Estimates for ideal, clean interfaces

Formula & Method & Remark & Work of separation [J/m²] \\
\hline
TaN(10-10) [P-62m] grown on YSi$_2$(11-20) [P6/mmm] & ML-estimated r2SCAN+rVV10 & - & 2.82 \\
BaBiO$_3$(010) [C2/m] grown on HfO$_2$(100) [P4$_2$/nmc] & ML-estimated r2SCAN+rVV10 & - & 2.01 \\
Pbcn Mo2C(010) on P-31m CaSb2O6(10-11) & ML-estimated r2SCAN+rVV10 & this method failed a lab check: work of separation & 3.05 \\
SrTiO$_3$(110) [Pm-3m] grown on Th$_2$N$_2$Te(103) [I4/mmm] & ML-estimated r2SCAN+rVV10 & - & 1.43 \\
Aem2 Ta3S2(010) on Cmce CoGe2(201) & ML-estimated r2SCAN+rVV10 & - & 0.69 \\
Cmce LaOS(201) on F-43m GaSb(100) & ML-estimated r2SCAN+rVV10 & - & 0.99 \\
ScS(100) [Fm-3m] grown on GaSb(110) [F-43m] & ML-estimated r2SCAN+rVV10 & this method failed a lab check: work of separation & 0.71 \\
AlB$_2$(0001) [P6/mmm] grown on YSi$_2$(11-20) [P6/mmm] & ML-estimated r2SCAN+rVV10 & - & 1.76 \\
TiSi$_2$(111) [Fddd] grown on Gd$_2$BiO$_2$(101) [I4/mmm] & ML-estimated r2SCAN+rVV10 & - & 1.32 \\
TmTl(110) [Pm-3m] grown on ZrW$_2$(111) [Fd-3m] & ML-estimated r2SCAN+rVV10 & - & 3.37 \\
NbN(100) [Fm-3m] grown on Mo$_3$Si(100) [Pm-3n] & ML-estimated r2SCAN+rVV10 & - & 3.03 \\
TiAl$_3$(112) [I4/mmm] grown on CsPbBr$_3$(010) [Pnma] & ML-estimated r2SCAN+rVV10 & this method failed a lab check: work of separation & 0.79 \\